ML estimates for materials that may not exist (not simulated directly).

K(110) coating on ZrO2(111) (baddeleyite type); ML-r²SCAN+rVV10 with HSE06 band edges; n-type barrier height: 0.32 eV
Cd(0001) coating on scheelite-structured HfGeO4(001); ML-r²SCAN+rVV10 with HSE06 band edges; n-type barrier height: 1.26 eV
TiN(001) coating on scheelite-structured PbWO4(101); ML-r²SCAN+rVV10 with HSE06 band edges; n-type barrier height: 0.84 eV
Pb(111) coating on lithium niobate-structured LiTaO3(11−20); ML-r²SCAN+rVV10 with HSE06 band edges; n-type barrier height: 0.94 eV
Ni(111) coating on rock salt-structured BaO(001); ML-r²SCAN+rVV10 with HSE06 band edges; n-type barrier height: 1.43 eV
Rh(001) on Ga2O3(01−12) (corundum structure); ML-r²SCAN+rVV10 with HSE06 band edges; n-type barrier height: 1.62 eV
Au(111) coating on rutile-structured SnO2(100); ML-r²SCAN+rVV10 with HSE06 band edges; n-type barrier height: -0.34 eV
Sn(100) coating on rock salt-structured LiCl(001); ML-r²SCAN+rVV10 with HSE06 band edges; n-type barrier height: 4.02 eV